Compound; Space group; System; Functional; Remark; Result
Tl₂WO₆; Pbcn, orthorhombic; migration of the thallium vacancy, ion charge: 2, path: the easiest; ML-HSE06 on a learned potential's paths; -; activation energy for migration 1.26 eV
Pb3IrO8; C2/m; O migration by the vacancy mechanism, path: the easiest; ML-r2SCAN on a learned potential's paths; -; activation energy for migration 1.04 eV
K0.5Na0.5Ta0.75Nb0.25O3/NaNbO3 on PbZr0.25Sn0.75O3(001); -; -; an ML model of a dielectric-dependent hybrid + spin-orbit coupling; this method failed a lab check; valence-band offset (K₀.₅Na₀.₅Ta₀.₇₅Nb₀.₂₅O₃ minus NaNbO₃) -0.07 eV
PON₉; P2₁/c, monoclinic; -; ML-DFT-r2SCAN; -; ε_elec from r2SCAN 2.46